Predictions of a model fitted to DFT for real and hypothetical materials (not first-principles results):

When a neutral Sc vacancy (V_Sc) in ScCuGe in P6̄2m, hexagonal (Sc-rich) is calculated with ML-r2SCAN, the defect formation energy is 3.38 eV.
When a neutral Sc vacancy (V_Sc) in ScBiO in P2₁/m, monoclinic (Sc-rich) is calculated with ML-r2SCAN, the defect formation energy is 5.33 eV.
When a neutral Ti vacancy (V_Ti) in Ti₁₀Ga₆S in P3̄1m, trigonal (Ti-rich) is calculated with ML-r2SCAN, the defect formation energy is 1.90 eV.
We ran ML-r2SCAN+U on a neutral O vacancy (Vac_O) in NaCoVO₄ in Cc, monoclinic (O-rich) and found that its defect formation energy is 4.76 eV.
We ran ML-r2SCAN on a neutral Mo vacancy (V_Mo) in Mo₂GaC in P6₃/mmc, hexagonal (Mo-rich) and found that its defect formation energy is 1.05 eV.
We ran ML-r2SCAN on a neutral Sb vacancy (V_Sb) in NiThSb₂ in P4̄m2, tetragonal (Sb-rich) and found that its defect formation energy is 1.77 eV.
We ran ML-r2SCAN+rVV10 on a neutral Al vacancy (V_Al) in defect chalcopyrite zinc aluminum telluride (Al-rich) and found that its defect formation energy is 3.35 eV.
We ran ML-r2SCAN on a neutral N vacancy (V_N) in magnesium germanium nitride (MgGeN₂) in Pca2₁, orthorhombic (N-rich) and found that its defect formation energy is 3.51 eV.
When a neutral N vacancy (V_N) in ScB₉N₁₀ in P3m1, trigonal (N-rich) is calculated with ML-r2SCAN, the defect formation energy is 5.17 eV.
We ran ML-r2SCAN on a neutral B vacancy (V_B) in Sc₇BN₈ in C2/c, monoclinic (B-rich) and found that its defect formation energy is 5.10 eV.
We ran ML-r2SCAN on a neutral N vacancy in ZnZr4N5 in I4/m (N-rich) and found that its defect formation energy is 3.20 eV.
When a neutral Pt vacancy (V_Pt) in Ba₃PtZrS₆ in C2/c, monoclinic (Pt-rich) is calculated with ML-r2SCAN+rVV10, the defect formation energy is 1.68 eV.
We ran ML-r2SCAN+rVV10 on a neutral Te vacancy (V_Te) in Cs₂SiTe₄ in C2/m, monoclinic (Te-rich) and found that its defect formation energy is 0.73 eV.
We ran ML-r2SCAN on a neutral Ir vacancy (V_Ir) in Y₄IrSi₃ in Pmm2, orthorhombic (Ir-rich) and found that its defect formation energy is 2.43 eV.
When a neutral N vacancy (V_N) in CH₁₀Cl₃MnNO₂ in P2₁/c, monoclinic (N-rich) is calculated with ML-r2SCAN+U, the defect formation energy is 2.92 eV.
We ran ML-r2SCAN+rVV10 on a neutral Fe vacancy (V_Fe) in ferrous selenide (FeSe) in P4/nmm, tetragonal (Fe-rich) and found that its defect formation energy is 0.53 eV.
We ran ML-r2SCAN on a neutral H vacancy (V_H) in NaH₂S₃ in P1, triclinic (H-rich) and found that its defect formation energy is 1.13 eV.
We ran ML-HSE06 on a neutral O vacancy (V_O) in AgZn₂AlO₄ in P3̄m1, trigonal (O-rich) and found that its defect formation energy is 3.77 eV.
We ran ML-r2SCAN on a neutral O vacancy (V_O) in ScNb₂O₆ in P2₁/c, monoclinic (O-rich) and found that its defect formation energy is 5.85 eV.
When a neutral N vacancy in Sc4AlLuN4 in P63/mmc (N-rich) is calculated with ML-r2SCAN+rVV10, the defect formation energy is 4.81 eV.
We ran ML-r2SCAN on a neutral Ni vacancy (V_Ni) in LaScNi₂ in P4/mmm, tetragonal (Ni-rich) and found that its defect formation energy is 0.63 eV.
When a neutral Se vacancy (V_Se) in KSr₃AlSb₂Se₂ in P2/m, monoclinic (Se-rich) is calculated with ML-r2SCAN, the defect formation energy is 5.15 eV.
When a neutral P vacancy (V_P) in Ir₃P in I4/mcm, tetragonal (P-rich) is calculated with ML-r2SCAN, the defect formation energy is 3.26 eV.
When a neutral N vacancy in Sr2Fe2Ca2N in C2/m (N-rich) is calculated with ML-r2SCAN, the defect formation energy is 3.14 eV.
When a neutral Al vacancy in Ta2AlC in P63/mmc (Al-rich) is calculated with ML-r2SCAN, the defect formation energy is 3.04 eV.
When a neutral Ga vacancy (V_Ga) in ordered Ga₀.₅Al₀.₅P in Pna2₁, orthorhombic (Ga-rich) is calculated with ML-r2SCAN, the defect formation energy is 4.86 eV.
When a neutral Se vacancy (V_Se) in Ga₆Te₅Se in P1̄, triclinic (Se-rich) is calculated with ML-r2SCAN+rVV10, the defect formation energy is 2.88 eV.
When a neutral O vacancy (V_O) in PdRuO₂ in P2₁/m, monoclinic (O-rich) is calculated with ML-r2SCAN, the defect formation energy is 3.44 eV.
We ran ML-r2SCAN on a neutral O vacancy (V_O) in MgSnGe₂O₆ in C2/c, monoclinic (O-rich) and found that its defect formation energy is 3.28 eV.
We ran ML-r2SCAN on a neutral Ru vacancy in Ca2IrRu3B4 in P-4m2 (Ru-rich) and found that its defect formation energy is 2.37 eV.
We ran ML-r2SCAN on a neutral In vacancy (V_In) in Ca₂Sc₂TiIn₃O₄ in F4̄3m, cubic (In-rich) and found that its defect formation energy is 0.64 eV.
We ran ML-r2SCAN+rVV10 on a neutral S vacancy (V_S) in AgCd₂GaSe₂S₂ in Cm, monoclinic (S-rich) and found that its defect formation energy is 1.90 eV.